ML-r2SCAN gives the (201) surface plane of orthorhombic intermetallic Mg3CuZn2 (Cmmm) an electron work function of 3.89 eV.
ML-r2SCAN gives trigonal strontium lead ruthenium oxide (SrPbRu2O8) (P-3m1) a predicted band gap Eg of 1.27 eV.
ML-PBEsol+U predicts that orthorhombic yttrium indium tungsten oxide (YInW3O12) (Pbcn) (remark: without LO-TO splitting) has a highest Γ-point phonon frequency of 1036 cm⁻¹.
ML-r2SCAN predicts that rhombohedral Li4GaAg2Sn4Pd3 (R-3m) has a Drude plasma energy ħΩ_p of 6.15 eV.
ML-r2SCAN predicts that triclinic Ga6GeAs4TeSe4 (P1) (remark: without LO-TO splitting) has a highest Γ-point phonon frequency of 287 cm⁻¹.
ML-HSE06 gives monoclinic sodium manganese fluoride (NaMnF5) (C2/c) a predicted band gap Eg of 3.88 eV.
ML-r2SCAN with hybrid band edges gives a Si2Sc2O5/Ga2AsP stack (remark: a learned potential made the glass; this method failed a lab check) an electron barrier height of 2.36 eV.
ML-r2SCAN, without spin-orbit coupling predicts that tetragonal thallium barium fluoride (Tl2BaF4) (I4/mmm) has a CBM effective mass of 0.58 mₑ.